A fitted model's guesses for real and hypothetical materials (not calculations).

ML-r²SCAN predicts that TmCr₄Al₈ (space group I4/mmm, tetragonal) has a plasma frequency ωp of 2.09 eV.
ML-r2SCAN+rVV10 gives La₄ZrAs₂Se (space group P2/m, monoclinic) a plasma frequency ωp of 2.42 eV.
ML-r2SCAN+rVV10 predicts that Pb₃AsTeSe (space group P2₁/m, monoclinic) has a plasma frequency ωp of 2.46 eV.
ML-r²SCAN gives BaScMgZn (space group P4mm, tetragonal) a plasma frequency ωp of 3.27 eV.
ML-r²SCAN predicts that MgCuZn (space group P-4m2, tetragonal) has a plasma frequency ωp of 6.75 eV.
ML-r²SCAN predicts that Sr3Cu2In7 (space group R-3m) has a plasma frequency ωp of 4.98 eV.
ML-r²SCAN predicts that Sc₄Zn₂₈In₇GaPt₄₀ (space group Cmm2, orthorhombic) has a plasma frequency ωp of 4.23 eV.
ML-r²SCAN gives TiRuIn₄ (space group Pmma, orthorhombic) a plasma frequency ωp of 2.50 eV.
ML-r²SCAN predicts that Rh₃Zn₂Ga (space group P-3m1, trigonal) has a plasma frequency ωp of 6.15 eV.
ML-r²SCAN gives ScNb₂Ni₃ (space group P4/mmm, tetragonal) a plasma frequency ωp of 4.67 eV.
ML-r²SCAN predicts that Ta3Rh5 (space group P2/c) has a plasma frequency ωp of 2.80 eV.
ML-r²SCAN predicts that Hf2NbMn (space group P4/mmm) has a plasma frequency ωp of 4.47 eV.